monoclinic Pd7Se2(001) deposited on tetragonal HgCdTe2(001) [zincblende (100)] by ML-r2SCAN+rVV10 with HSE06 band edges (remark: this method failed a lab check) -> Schottky barrier to the conduction band -0.06 eV
monoclinic niobium diantimonide (001) deposited on rhombohedral MgPdF6(21-3-2) by ML-r2SCAN+rVV10 with HSE06 band edges (remark: this method failed a lab check) -> Schottky barrier to the conduction band 0.76 eV
P63/mmc Ti(10-10) on P21/m PbTi3O7(100) by ML-r2SCAN+rVV10 with HSE06 band edges (remark: this method failed a lab check) -> Schottky barrier to the conduction band 0.41 eV
monoclinic Pd7Se2(001) deposited on cubic zinc sulfide (100) by ML-r2SCAN+rVV10 with HSE06 band edges (remark: this method failed a lab check) -> Schottky barrier to the conduction band 1.97 eV
Cmcm V2B3(010) on Cc Ga2S3(010) by ML-r2SCAN+rVV10 with HSE06 band edges (remark: this method failed a lab check) -> Schottky barrier to the conduction band 1.28 eV
P4/mmm FePd(101) on R-3c TeO3(0001) by ML-r2SCAN+rVV10 with HSE06 band edges (remark: this method failed a lab check) -> Schottky barrier to the conduction band -0.09 eV
cubic thorium mononitride (111) deposited on tetragonal lead titanate (100) by ML-r2SCAN+rVV10 with HSE06 band edges (remark: this method failed a lab check) -> Schottky barrier to the conduction band 0.18 eV
cubic HoTl(100) deposited on rhombohedral RbDyO2(10-11) by ML-r2SCAN+rVV10 with HSE06 band edges (remark: this method failed a lab check; 4f levels left out) -> Schottky barrier to the conduction band 0.39 eV
P63/mmc Sm(0001) on P63/mmc BN(0001) by ML-r2SCAN+rVV10 with HSE06 band edges (remark: this method failed a lab check; 4f levels left out) -> Schottky barrier to the conduction band 1.30 eV
Im-3m W(110) on P21/c Ag2SiS3(001) by ML-r2SCAN+rVV10 with HSE06 band edges (remark: this method failed a lab check) -> Schottky barrier to the conduction band 1.06 eV
cubic scandium trialuminide (100) deposited on cubic TaRuSb(110) by ML-r2SCAN+rVV10 with HSE06 band edges (remark: this method failed a lab check) -> Schottky barrier to the conduction band 0.51 eV
cubic zirconium dodecaboride (100) deposited on rhombohedral IGZO(11-20) by ML-r2SCAN+rVV10 with HSE06 band edges (remark: this method failed a lab check) -> Schottky barrier to the conduction band -0.08 eV
P63/mmc Os(0001) on R-3m RbNdO2(10-14), fit 3 by ML-r2SCAN+rVV10 with HSE06 band edges (remark: this method failed a lab check; 4f levels left out) -> Schottky barrier to the conduction band 2.11 eV
hexagonal LaCu2(10-11) deposited on cubic zinc thioaluminate (100) by ML-r2SCAN+rVV10 with HSE06 band edges (remark: this method failed a lab check) -> Schottky barrier to the conduction band 0.75 eV
orthorhombic dinickel silicide (001) deposited on cubic gallium nitride (110) by ML-r2SCAN+rVV10 with HSE06 band edges (remark: this method failed a lab check) -> Schottky barrier to the conduction band 0.90 eV
cubic neodymium antimonide (100) deposited on trigonal silica(10-10) by ML-r2SCAN+rVV10 with HSE06 band edges (remark: this method failed a lab check; 4f levels left out) -> Schottky barrier to the conduction band 3.32 eV
orthorhombic dicobalt silicide (001) deposited on orthorhombic ScAlN2(100) [wurtzite (11-20)] by ML-r2SCAN+rVV10 with HSE06 band edges (remark: this method failed a lab check) -> Schottky barrier to the conduction band 2.02 eV
hexagonal Sc5Si3(10-10) deposited on hexagonal cadmium sulfide (10-10) by ML-r2SCAN+rVV10 with HSE06 band edges (remark: this method failed a lab check) -> Schottky barrier to the conduction band 0.01 eV
P6222 NbGe2(10-10) on P43212 Y2Ge2O7(001) by ML-r2SCAN+rVV10 with HSE06 band edges (remark: this method failed a lab check) -> Schottky barrier to the conduction band 1.15 eV
cubic PdCu3(111) deposited on cubic cadmium selenide (110) by ML-r2SCAN+rVV10 with HSE06 band edges (remark: this method failed a lab check) -> Schottky barrier to the conduction band -0.10 eV
cubic TmTl(110) deposited on tetragonal Ba2HfS4(001) by ML-r2SCAN+rVV10 with HSE06 band edges (remark: this method failed a lab check; 4f levels left out) -> Schottky barrier to the conduction band -0.91 eV
tetragonal Nb4O5(100) deposited on trigonal lanthanum oxyselenide (0001) by ML-r2SCAN+rVV10 with HSE06 band edges (remark: this method failed a lab check) -> Schottky barrier to the conduction band 0.99 eV
Fm-3m Th(111) on P4/nmm WO3(001) by ML-r2SCAN+rVV10 with HSE06 band edges (remark: this method failed a lab check) -> Schottky barrier to the conduction band -1.00 eV
cubic cobalt(100) deposited on orthorhombic YCuS2(001) by ML-r2SCAN+rVV10 with HSE06 band edges (remark: this method failed a lab check) -> Schottky barrier to the conduction band 0.86 eV
hexagonal Ta5N6(0001) deposited on hexagonal beryllium oxide (11-20) by ML-r2SCAN+rVV10 with HSE06 band edges (remark: this method failed a lab check) -> Schottky barrier to the conduction band 4.44 eV
P4/nmm ZrSiSe(001) on Pmn21 AgCd2GaS4(100) by ML-r2SCAN+rVV10 with HSE06 band edges (remark: this method failed a lab check) -> Schottky barrier to the conduction band 0.50 eV
C2/m Ni3Sn4(100) on P2/c YTaO4(001) by ML-r2SCAN+rVV10 with HSE06 band edges (remark: this method failed a lab check) -> Schottky barrier to the conduction band 1.22 eV
cubic tantalum(111) deposited on tetragonal barium hydride chloride (001) by ML-r2SCAN+rVV10 with HSE06 band edges (remark: this method failed a lab check) -> Schottky barrier to the conduction band 0.96 eV
orthorhombic Ag3Sn(001) deposited on cubic magnesium oxide (100), lattice match 2 by ML-r2SCAN+rVV10 with HSE06 band edges (remark: this method failed a lab check) -> Schottky barrier to the conduction band 3.78 eV
R-3m Bi3Se4(0001) on P-3m1 Mg3Nb6O11(11-20) by ML-r2SCAN+rVV10 with HSE06 band edges (remark: this method failed a lab check) -> Schottky barrier to the conduction band 0.64 eV
cubic TiW(100) [bcc (100)] deposited on cubic nickel oxide (100) by ML-r2SCAN+rVV10 with HSE06 band edges (remark: this method failed a lab check) -> Schottky barrier to the conduction band 2.25 eV
hexagonal molybdenum mononitride (11-20) deposited on monoclinic aluminum niobate (001) by ML-r2SCAN+rVV10 with HSE06 band edges (remark: this method failed a lab check) -> Schottky barrier to the conduction band 0.71 eV